AgMgBeAlTe4 in P3m1 by ML-r2SCAN+rVV10 (remark: without LO-TO splitting) => ω_max(Γ) 460 1/cm
Sr2Ca2TiSi4Pb3O20 in No. 2 by ML-PBE0 (remark: without LO-TO splitting) => ω_max(Γ) 1010 1/cm